# A fitted model's guesses for materials that may not exist

According to ML-r²SCAN+rVV10, NdCuS2(001) covered by AlInP2(100) [zincblende (110)] has a minimum distance across the interface d_min of 2.3 Å.
According to ML-r²SCAN+rVV10, AlN(10-10) covered by BiCuS2(001) has a minimum distance across the interface d_min of 2.0 Å.
At the ML-r²SCAN+rVV10 level, Zn(0001) covered by LaTe(100) shows a minimum distance across the interface d_min of 2.9 Å.
According to ML-r²SCAN+rVV10, Ca4As2O(001) covered by TiAlN2(110) [rock salt (100)] has a minimum distance across the interface d_min of 2.5 Å.
According to ML-r²SCAN+rVV10, Rb2PtCl6(100) covered by Au(111) has a minimum distance across the interface d_min of 3.0 Å.
According to ML-r²SCAN+rVV10, Sb2Te2Se(0001) covered by Dy2O3(110) has a minimum distance across the interface d_min of 2.9 Å.
According to ML-r²SCAN+rVV10, AcH2(110) covered by cubic C(110) has a minimum distance across the interface d_min of 2.4 Å.
According to ML-r²SCAN+rVV10, Rb2PtS2(001) covered by NiSi2(111) has a minimum distance across the interface d_min of 3.4 Å.
According to ML-r²SCAN+rVV10, PdS2(001) covered by Ge2Sb2Te5(0001) has a minimum distance across the interface d_min of 3.5 Å.
At the ML-r²SCAN+rVV10 level, WC(10-10) covered by Li3P(0001) shows a minimum distance across the interface d_min of 2.1 Å.
According to ML-r²SCAN+rVV10, SrO(100) covered by Ta(110), lattice match 2 has a minimum distance across the interface d_min of 2.1 Å.
According to ML-r²SCAN+rVV10, WP2(111) covered by Na2S(110) has a minimum distance across the interface d_min of 2.2 Å.